Learned estimates of DFT results for possibly hypothetical materials (not calculations).

ML-r2SCAN run on Ru2MoFe [P4/mmm] finished: density = 10.8 g/cm³
ML-r2SCAN+U run on Ba3La4Be2W6O22 [P-1], at 300 K finished: tunnelling percent of conductivity = 10.8
ML-r2SCAN+rVV10 run on CoInS3 [R-3] finished: predicted least direct gap = 1.03 eV
ML-r2SCAN run on RbInSb [C2/m] finished: r2SCAN gap without the coupling = 0.39 eV
ML-r2SCAN run on Ca3Zn5NiGe6 [P-4m2] finished: interband ε2 (5 eV) = 7.60
ML-r2SCAN run on Ca2Zn2Ga3Ge2 [Cmc2_1] finished: magnetic moment = 0.000 μB/atom
ML-r2SCAN run on ZrSn3O8 [Immm] finished: vibrational free energy (100 K) = 68.6 meV/atom
ML-r2SCAN run on Ba2NiAgP2 [P-6m2] finished: Debye temperature = 280 K
ML-r2SCAN run on LiSrCaZnPN4 [P2_1], 300 K finished: median free path (heat carriers) = 61 nm
ML-r2SCAN+rVV10 shifted to the HSE06 gap run on Cs6Mg5SbI6Cl7 [I4/mmm] finished: birefringence at long wavelengths = 0.0264
ML-r2SCAN run on Zr4YP5 [P4/mmm] finished: volume = 19.4 Å³/atom
ML-r2SCAN run on Bi2Sn2O7 [C2/m] finished: refractive index = 2.18